Estimates, from a fitted model

Columns: ML-estimated total thermal conductivity [W/(cm K)]; ML-estimated melting point [kelvin]; ML-estimated Debye temperature θ_D [kelvin]; ML-estimated volume per atom [Å³ per atom]; ML-estimated Young modulus [GPa]
Al$_{0.94}$B$_{0.06}$P is 0.236, 2069, 529, 19.86, 126
Sb2Se5 is 0.0096, 684, 166, 27.6, 28.8
Zr0.92Ti0.08CoSb is 0.125, 1887, 393, 18.49, 199
LaMo$_4$Sb$_{12}$ is 0.0229, 1463, 271, 23.6, 133
Ti$_{0.85}$Si$_{0.15}$S$_2$ is 0.0227, 1341, 348, 19.51, 67
Na$_4$Co$_3$F$_{13}$ is 0.0276, 902, 357, 12.36, 57
Os2As is 0.107, 2043, 330, 14.77, 270
Ca4CrP3O10 is 0.0216, 1621, 486, 13.00, 102
Te$_2$O is 0.0252, 819, 182, 23.7, 45.9
ScNiP is 0.068, 1874, 532, 14.03, 230
BaNaBiSe$_3$ is 0.0052, 1141, 183, 29.8, 45.8
Ca1.004Mg0.982Fe0.0101Sr0.0009Mn0.003C2O6 is 0.056, 1310, 579, 10.61, 118
Ba4DyZn2P5 is 0.0094, 1709, 266, 27.1, 74
BaMnSb is 0.0230, 1464, 198, 30.8, 54
Gd$_2$Ge$_2$Te$_7$ is 0.0075, 1113, 170, 31.0, 40.7
lithium ytterbium sulfide is 0.0270, 1667, 304, 19.59, 84